Surrogate-model predictions for known or invented materials (not first-principles results):

Compound & Space group & Case & Functional & Remark & Result \\
\hline
TaRuTe4 in bilayer form & - & - & ML-r2SCAN+rVV10 & this method failed a lab check & work of separation 0.365 J/m² \\
Ag2GeTe3 & No. 9 & (010)-oriented surface, from the bulk band edges & ML-hybrid DFT (HSE06) & - & ionization potential 5.25 eV \\
AlZn8Ga7Ru16 & No. 166 & - & ML-DFT (r2SCAN) & - & mean linear thermal expansion at 300 K 9.7 ppm/K \\
solid solution of sulfur in aluminum at a temperature of 550 K & - & - & ML-DFT (r2SCAN) & - & free energy of segregation to grain boundaries -1.06 eV \\
K2CaSi2O5(CO3) & P6322 & (21-30) surface, from the bulk band edges & ML-DFT (r2SCAN) & - & ionization potential 5.77 eV \\
GaAs/InAs0.5625P0.4375 on InP(001) & - & - & ML-HSE06 + spin-orbit coupling & this method failed a lab check & hole barrier from the first layer into the second 0.25 eV \\
GdLi(BiO4)2 & No. 5 & (100)-oriented surface, from the bulk band edges & ML-hybrid DFT (HSE06) & - & ionization potential 7.45 eV \\
Li(110) deposited on Ca-terminated CaZrO3(010) & - & - & ML-r2SCAN+rVV10 & this method failed a lab check & work of separation 0.99 J/m² \\
trigonal Co2AlSi2(11-20)/tetragonal AlInP2(112) [zincblende (110)] & - & - & ML-r2SCAN+rVV10 with HSE06 band edges & this method failed a lab check & electron barrier 0.81 eV \\
AgCrBr4 & P2/m & - & ML-r2SCAN+U+rVV10 & - & hole mass 1.37 m_e \\
Mg3Sc4O9 & R-3 & - & ML-DFT (r2SCAN) & - & mean linear thermal expansion at 300 K 7.9 ppm/K \\
indium sesquitelluride & No. 9 & indium antisite on the tellurium site & ML-hybrid DFT (HSE06) & further charges may be stable & transition level above valence band (+1/0) 0.95 eV \\